Surrogate-model predictions

cubic TiIr3(100)/cubic HfB12(111) stack by ML-predicted r²SCAN+rVV10 -> work of separation 6 J/m²
face-centered cubic Ni(110)/tetragonal CaMoO4(112) stack by ML-predicted r²SCAN+rVV10 (remark: this method failed a lab check: work of separation) -> work of separation 1.29 J/m²
4H SiC(0001)A on R-3m B6P(01-12) by ML-predicted r²SCAN+rVV10 -> work of separation 3.97 J/m²
hexagonal Nd2O3(0001)/tetragonal MnF2(100) stack by ML-predicted r²SCAN+rVV10 -> work of separation 1.11 J/m²
tetragonal Ca4Sb2O(001)/rhombohedral MgCN2(01-12) stack by ML-predicted r²SCAN+rVV10 -> work of separation 0.48 J/m²
orthorhombic CoGe2(201)/α-W(110) stack by ML-predicted r²SCAN+rVV10 -> work of separation 4.14 J/m²
P213 RhSi(110) on Pnma YCuS2(001) by ML-predicted r²SCAN+rVV10 (remark: this method failed a lab check: work of separation) -> work of separation 0.71 J/m²
hexagonal Nb4AlC3(0001)/hexagonal LaGa2(0001) stack by ML-predicted r²SCAN+rVV10 -> work of separation 3.55 J/m²
tetragonal NiF2(100)/rhombohedral Bi4Te3(10-14) stack by ML-predicted r²SCAN+rVV10 -> work of separation 0.36 J/m²
fcc Au(110)/monoclinic TaSb2(10-1) stack by ML-predicted r²SCAN+rVV10 -> work of separation 1.55 J/m²
cubic ZrN(100)/trigonal SrMg2Sb2(0001) stack by ML-predicted r²SCAN+rVV10 (remark: this method failed a lab check: work of separation) -> work of separation 1.01 J/m²
Cmcm TiSi2(010) on Pnma Sr3GeO(010) by ML-predicted r²SCAN+rVV10 (remark: this method failed a lab check: work of separation) -> work of separation 1.53 J/m²
pyrite-type PdAs2(111)/hexagonal Ru(0001) stack by ML-predicted r²SCAN+rVV10 -> work of separation 3.43 J/m²
tetragonal Ba2ZnN2(101)/rhombohedral BaTiF6(01-12) stack by ML-predicted r²SCAN+rVV10 -> work of separation 0.52 J/m²
tetragonal Ti5Si4(001)/tetragonal MoSi2(001) stack by ML-predicted r²SCAN+rVV10 -> work of separation 3.57 J/m²
orthorhombic Pd3B(010)/rhombohedral Al2O3(0001) stack by ML-predicted r²SCAN+rVV10 (remark: this method failed a lab check: work of separation) -> work of separation 1.48 J/m²